crystal  symmetry  functional  remark  maximum zone-center phonon frequency (no LO-TO splitting) [cm⁻¹]
Sr3Hf2MoO9  C2/m, no. 12  ML-r²SCAN+U  without LO-TO splitting  856